HfS₂ monolayer contacted by Nb(110) by ML-r²SCAN+rVV10 => Wad (unrelaxed) 2.47 J m⁻²
MoO₃ (No. 2), (001) surface plane by ML-r2SCAN => surface energy 0.28 J m⁻²
Nb₃Zn electrode on a-HfO₂ by ML-r2SCAN (remark: a learned potential made the glass; this method failed a lab check) => effective metal work function 3.78 eV
Ba₄SrCa₄YAg₁₀ (No. 123) by ML-r2SCAN => enthalpy of formation -0.24 eV per atom
Al₀.₄₃La₀.₃₈Ba₀.₁₉O₁.₄₁ glass by ML-r²SCAN with HSE06's shift (remark: a learned potential made the glass; this method failed a lab check) => predicted Tauc gap 5.34 eV
P3121 BaZnO2(10-10) on Fm-3m Al(111) by ML-r²SCAN+rVV10 (remark: this method failed a lab check) => separation work 1.94 J m⁻²
RbLaTeS (No. 160) by ML-HSE06 => predicted VBM–CBM gap 2.41 eV
amorphous Sb8Te6Se78S8 by an ML model of a learned potential => mass density 4.31 g/cm3
Y₂AgAl (No. 225), neutral missing Ag atom (v(Ag)), Ag-rich growth conditions by ML-r2SCAN => defect formation enthalpy ΔHf 1.03 eV
La₉Sc₁₂In₉Co₁₃P₆ (No. 115) by ML-r2SCAN => predicted VBM–CBM gap 0.00 eV
film of Pt(001) on orthorhombic perovskite-type YAlO₃(100) by ML-r²SCAN+rVV10 with HSE06 band edges => Schottky barrier Φn 4.04 eV
NiZnBi (F-43m), (111) surface by ML-r2SCAN => energy of nitrogen adsorption with the regularized-restored SCAN (r²SCAN) functional 1.11 eV
TeMoHf₂ (No. 225) by ML-r2SCAN => enthalpy of formation -0.15 eV per atom
Li₂PbS₂ (No. 164) by ML-r2SCAN => ε∞ (r2SCAN) 6.51
NaPa(AsO₄)₂ (No. 119) by ML-r2SCAN => incompressibility 104 GPa
ZnPtS₂ (No. 148), (11-20) surface plane by ML-r²SCAN+rVV10 => surface energy 0.78 J m⁻²
Ba0.5Ca0.5Hf0.25Ti0.75O3/PbTi0.25Ge0.75O3 on La0.5Y0.5ScO3(001) by an ML model of a dielectric-dependent hybrid + spin-orbit coupling (remark: this method failed a lab check) => valence band offset (first layer relative to the second layer) -0.99 eV
Ta₃C₂ (No. 167), (10-14) surface plane by ML-r2SCAN => surface energy 2.83 J m⁻²
NdPS (Pnma), F on S's site by ML-HSE06 (remark: further charges may be stable; 4f levels left out) => ε(0/+) − Ev 0.73 eV
Hf₂Ni₂GaSb (No. 122), Te-on-Sb substitution (Te(Sb)) by ML-r²SCAN+rVV10 with HSE06 band edges (remark: further charges may be stable) => ε(−/0) − Ev 0.88 eV
O-terminated diamond(111) covered by Rh by ML-r²SCAN with HSE06 band edges (remark: this method failed a lab check) => Schottky barrier Φn 3.70 eV
RbCuHfSe₃ (No. 62), (100) surface plane by ML-r2SCAN => ionisation energy 1.92 eV
Ga₂Co₃Te₁₈Pd₄Pt₃ (No. 12) by ML-r²SCAN+rVV10 => enthalpy of formation -0.32 eV per atom
CdSN2 (R-3m), (10-17) surface by ML-r²SCAN+rVV10 => ionisation energy 5.29 eV